Estimates for ideal, clean interfaces

Within estimated r2SCAN+rVV10, P4/mmm FePt(100) on P63/mmc PtSn(10-11) is found to have a work of separation of 3.06 J/m².

Within estimated r2SCAN+rVV10, orthorhombic SiS2(100) covered by monoclinic MoO2(10-1) (remark: this method failed a lab check: work of separation) is found to have a work of separation of 0.19 J/m².

Within estimated r2SCAN+rVV10, P6/mmm LaZn5(10-10) on I4/mcm TiSb2(101) is found to have a work of separation of 2.1 J/m².

Within estimated r2SCAN+rVV10, the CuPd(110)–Sc-terminated aluminium diboride-type ScB2(0001) interface (remark: this method has passed no lab check, and failed one on pairs that react) is found to have a work of separation of 4.11 J/m².